Estimated by a model fitted to DFT

| Formula | Symmetry | System | Method | Remark | Result |
|---|---|---|---|---|---|
| orthorhombic hafnium dioxide | Pca2$_1$ | Te$_{\mathrm{O}}$-Y$_{\mathrm{Hf}}$ complex | estimated HSE06 hybrid DFT | shallow levels aren't counted | (+3/+5) level's depth below the conduction band minimum 5.11 eV |
| corundum (aluminium oxide) | - | Ti$_{\mathrm{Al}}$-Cu$_{\mathrm{i}}$ complex | ML-HSE06 hybrid DFT | shallow levels aren't counted | (0/+1) level relative to the valence band maximum 5.34 eV |
| 4H-silicon carbide | P6$_3$mc | V$_{\mathrm{Si}}$-mediated Zn$_{\mathrm{Si}}$ diffusion, q=+1 | estimated r2SCAN meta-GGA | - | migration barrier 4.2 eV |
| aluminum nitride | - | V$_{\mathrm{N}}$-mediated S$_{\mathrm{N}}$ diffusion, q=0 | surrogate HSE06 hybrid DFT | - | migration barrier 5.21 eV |
| diamond cubic Si | Fd-3m | interstitial Cr next to interstitial vanadium (V, which isn't a vacancy) | estimated HSE06 hybrid DFT | shallow levels aren't counted | (+1/+2) level relative to the valence band maximum 0.28 eV |
| α-quartz SiO2 | P3221 | Ge on Si's site next to Sb on Si's site | ML-HSE06 hybrid DFT | - | binding energy for neutral defects (positive means attraction) 0.09 eV |
| beta-Si3N4 | P63/m | Ti on Si's site next to interstitial Na | ML-predicted HSE06 hybrid DFT | shallow levels aren't counted | (-1/0) level's depth below the conduction band minimum 1.2 eV |